{"compound": "Cu alloyed with H (T = 900 K)", "method": "ML-r2SCAN meta-GGA", "Gibbs energy of GB segregation [eV]": -0.19}
{"compound": "Au alloyed with K (T = 450 K)", "method": "ML-r2SCAN meta-GGA", "Gibbs energy of GB segregation [eV]": -1.02}
{"compound": "Pd alloyed with Cl (T = 400 K)", "method": "ML-r2SCAN meta-GGA", "Gibbs energy of GB segregation [eV]": -0.91}
{"compound": "Cu alloyed with Hg (T = 500 K)", "method": "ML-r2SCAN meta-GGA", "Gibbs energy of GB segregation [eV]": -0.54}
{"compound": "Rh alloyed with N (T = 600 K)", "method": "ML-r2SCAN meta-GGA", "Gibbs energy of GB segregation [eV]": -0.90}
{"compound": "Br in Ru at 750 K", "method": "ML-r2SCAN meta-GGA", "Gibbs energy of GB segregation [eV]": -1.55}
{"compound": "W alloyed with C (T = 900 K)", "method": "ML-r2SCAN meta-GGA", "Gibbs energy of GB segregation [eV]": -2.78}
{"compound": "Ni alloyed with P (T = 700 K)", "method": "ML-r2SCAN meta-GGA", "Gibbs energy of GB segregation [eV]": -1.02}
{"compound": "Pt alloyed with Hf (T = 400 K)", "method": "ML-r2SCAN meta-GGA", "Gibbs energy of GB segregation [eV]": -0.11}
{"compound": "Ti alloyed with K (T = 600 K)", "method": "ML-r2SCAN meta-GGA", "Gibbs energy of GB segregation [eV]": -0.52}
{"compound": "Pt alloyed with Te (T = 900 K)", "method": "ML-r2SCAN meta-GGA", "Gibbs energy of GB segregation [eV]": -0.70}
{"compound": "Ta alloyed with Hg (T = 650 K)", "method": "ML-r2SCAN meta-GGA", "Gibbs energy of GB segregation [eV]": -0.49}
{"compound": "Ni alloyed with C (T = 750 K)", "method": "ML-r2SCAN meta-GGA", "Gibbs energy of GB segregation [eV]": -0.80}
{"compound": "W alloyed with Fe (T = 900 K)", "method": "ML-r2SCAN meta-GGA", "Gibbs energy of GB segregation [eV]": -0.88}
{"compound": "Rh alloyed with Se (T = 450 K)", "method": "ML-r2SCAN meta-GGA", "Gibbs energy of GB segregation [eV]": -1.15}
{"compound": "Cu alloyed with F (T = 500 K)", "method": "ML-r2SCAN meta-GGA", "Gibbs energy of GB segregation [eV]": -0.97}
{"compound": "B in Rh at 900 K", "method": "ML-r2SCAN meta-GGA", "Gibbs energy of GB segregation [eV]": -1.12}
{"compound": "Cu alloyed with As (T = 700 K)", "method": "ML-r2SCAN meta-GGA", "Gibbs energy of GB segregation [eV]": -0.59}
{"compound": "bismuth in hexagonal close-packed cobalt at 550 K", "method": "ML-r2SCAN meta-GGA", "Gibbs energy of GB segregation [eV]": -0.96}
{"compound": "Sc in Au at 850 K", "method": "ML-r2SCAN meta-GGA", "Gibbs energy of GB segregation [eV]": -0.14}
{"compound": "Cu alloyed with Sc (T = 700 K)", "method": "ML-r2SCAN meta-GGA", "Gibbs energy of GB segregation [eV]": -0.80}
{"compound": "Rh alloyed with H (T = 550 K)", "method": "ML-r2SCAN meta-GGA", "Gibbs energy of GB segregation [eV]": -0.39}
{"compound": "Ru in Rh at 850 K", "method": "ML-r2SCAN meta-GGA", "Gibbs energy of GB segregation [eV]": -0.10}
{"compound": "Li in Pd at 550 K", "method": "ML-r2SCAN meta-GGA", "Gibbs energy of GB segregation [eV]": -0.03}